{"compound": "Nb8GaC4", "space_group": "C2/m", "method": "ML-r2SCAN", "remark": "probably metallic, and in good metals electrons carry most of the heat", "minimum lattice thermal conductivity [W/(m K)]": 1.27}
{"compound": "ScZr5Au6", "space_group": "Pbcm", "method": "ML-r2SCAN", "remark": "probably metallic, and in good metals electrons carry most of the heat", "minimum lattice thermal conductivity [W/(m K)]": 0.569}
{"compound": "BaMg4Rh5", "space_group": "P4/mmm", "method": "ML-r2SCAN", "remark": "probably metallic, and in good metals electrons carry most of the heat", "minimum lattice thermal conductivity [W/(m K)]": 0.790}
{"compound": "Sr5Ca2Sn3N2", "space_group": "Cmmm", "method": "ML-r2SCAN", "remark": "probably metallic, and in good metals electrons carry most of the heat", "minimum lattice thermal conductivity [W/(m K)]": 0.607}